Machine-learning estimates, not calculations

crystal & space group & case & theory & result \\
\hline
α-quartz SiO2 & P3221 & nearest-neighbour configuration of a single Sb atom replacing Si and the Be-on-Si substitution & ML-estimated HSE06 & equilibrium binding energy at mid-gap 2.5 eV \\
SiGe, ordered as zinc blende (the real alloy is random) & - & Zn at a site normally held by Si paired with Ga at a site normally held by Si at nearest-neighbour distance & ML-estimated HSE06 & charge-neutral pair binding energy 0.14 eV \\
hexagonal GaN & - & C occupying one N site directly beside the Zr_Ga substitutional defect & ML-predicted HSE06 & charge-conserving binding energy for C_N(0) + Zr_Ga(+1) → C_N–Zr_Ga(+1) 0.04 eV \\
diamond-cubic Ge & - & nearest-neighbour configuration of Mg occupying one Ge site and interstitial O & ML-estimated HSE06 & binding energy of the complex formed via Mg_Ge(-2) + O_i(0) → Mg_Ge–O_i(-2) 0.31 eV \\